1. Ba3Hf4Zn2Sn6Se20 (Pnma), neutral Se vacancy, Se-rich: ML-r²SCAN formation energy 2.07 eV